# Estimates from a network trained on simulations for known or invented materials (not first-principles results)

When crystalline Ti$_3$AlN$_4$ on amorphous HfO$_2$, with 2 O/nm² at the interface is calculated with ML-r²SCAN (remark: a learned potential made the glass), the work of separation W$_{sep}$ without relaxation is 3.75 J/m2.